Ba3Al3AgPt24Rh [Cmmm] by ML-PBEsol + SOC → ρ(300 K) 44.3 μΩ·cm
LuMg2Pd3 intermetallic [Cmmm] by ML-r2SCAN → ρ(300 K) 9.7 μΩ·cm